| formula | space group | theory | result |
|---|---|---|---|
| Ta4Co2C | Fd-3m, No. 227 | ML-PBEsol | volume 13.5 Å3/atom |
| Sc2RhAs | P4/mmm, No. 123 | ML-r2SCAN | LSPR quality factor −ε′/ε″ (λ = 633 nm) 0.07 |